formula	symmetry	theory	L*
WPdZn5Ti7F	Pmma	ML-r²SCAN	78.8
AlPt2SrGe	P2_1/m	ML-r²SCAN	81.5
ZnZrPdSc	P4mm	ML-r²SCAN	78.0
Y5PSe4	R-3m	ML-r²SCAN	62.2